Zr$_{0.6}$Si$_{0.22}$Ti$_{0.18}$O$_{2}$ glass by ML-r2SCAN+rVV10 (remark: a learned potential made the glass) -> density ρ 4.5 g/cc
amorphous Fe66Ti18P16 by ML-r2SCAN (remark: a learned potential made the glass) -> density ρ 6.6 g/cc
non-crystalline Ga$_{15}$Sn$_{22}$Ta$_{28}$Zr$_{35}$ by ML-r2SCAN+rVV10 (remark: a learned potential made the glass) -> density ρ 9.3 g/cc
amorphous B80Ga20 oxynitride with 30% N by ML-r2SCAN+rVV10 (remark: a learned potential made the glass) -> density ρ 2.6 g/cc
amorphous Cu63Si32Fe5 oxide by ML-r2SCAN+rVV10 (remark: a learned potential made the glass) -> density ρ 4.2 g/cc
S$_{35}$Si$_{21}$Te$_{44}$ glass by ML-r2SCAN+rVV10 (remark: a learned potential made the glass) -> density ρ 3.8 g/cc
non-crystalline B$_{13}$Fe$_{84}$Ta$_{3}$ by ML-r2SCAN (remark: a learned potential made the glass) -> density ρ 7.9 g/cc
Al$_{0.37}$Si$_{0.25}$Ti$_{0.21}$Hf$_{0.17}$O$_{1.815}$ glass by ML-r2SCAN+rVV10 (remark: a learned potential made the glass) -> density ρ 4.2 g/cc
Ge$_{22}$Sb$_{48}$Se$_{30}$ glass by ML-r2SCAN+rVV10 (remark: a learned potential made the glass) -> density ρ 5.5 g/cc
Al$_{0.64}$Y$_{0.36}$O$_{x}$N$_{y}$ glass (N/(N+O) = 0.2) by ML-r2SCAN+rVV10 (remark: a learned potential made the glass) -> density ρ 3.9 g/cc
La$_{0.52}$Ti$_{0.43}$Mg$_{0.05}$O$_{1.69}$ glass by ML-r2SCAN+rVV10 (remark: a learned potential made the glass) -> density ρ 5.3 g/cc
Ti$_{0.42}$Al$_{0.4}$Ta$_{0.12}$Zr$_{0.06}$O$_{1.86}$ glass by ML-r2SCAN+rVV10 (remark: a learned potential made the glass) -> density ρ 4.5 g/cc
S$_{12}$Sb$_{35}$Se$_{53}$ glass by ML-r2SCAN+rVV10 (remark: a learned potential made the glass) -> density ρ 4.9 g/cc
Ge$_{44}$S$_{31}$Sb$_{25}$ glass by ML-r2SCAN+rVV10 (remark: a learned potential made the glass) -> density ρ 4.7 g/cc
Si$_{0.56}$Hf$_{0.44}$O$_{2}$ glass by ML-r2SCAN+rVV10 (remark: a learned potential made the glass) -> density ρ 5.1 g/cc
B$_{0.87}$Al$_{0.13}$O$_{1.5}$ glass by ML-r2SCAN+rVV10 (remark: a learned potential made the glass) -> density ρ 2.0 g/cc
La$_{0.41}$Hf$_{0.37}$Zr$_{0.22}$O$_{1.795}$ glass by ML-r2SCAN+rVV10 (remark: a learned potential made the glass) -> density ρ 7.2 g/cc
Zn$_{0.72}$La$_{0.28}$O$_{1.14}$ glass by ML-r2SCAN+rVV10 (remark: a learned potential made the glass) -> density ρ 5.9 g/cc
amorphous Fe46Ni32B15O7 by ML-r2SCAN (remark: a learned potential made the glass) -> density ρ 7.5 g/cc
Mg$_{20}$N$_{16}$Si$_{28}$Y$_{36}$ glass by ML-r2SCAN (remark: a learned potential made the glass) -> density ρ 3.8 g/cc
Hf$_{0.79}$Sc$_{0.21}$O$_{x}$N$_{y}$ glass (N/(N+O) = 0.26) by ML-r2SCAN+rVV10 (remark: a learned potential made the glass) -> density ρ 8.7 g/cc
B$_{0.36}$Lu$_{0.34}$Al$_{0.3}$O$_{x}$N$_{y}$ glass (N/(N+O) = 0.25) by ML-r2SCAN+rVV10 (remark: a learned potential made the glass) -> density ρ 5.4 g/cc
amorphous Si56Zn33Se5Hf6 oxide by ML-r2SCAN+rVV10 (remark: a learned potential made the glass) -> density ρ 3.6 g/cc
non-crystalline Co$_{57}$Mg$_{8}$Ta$_{35}$ by ML-r2SCAN (remark: a learned potential made the glass) -> density ρ 11.9 g/cc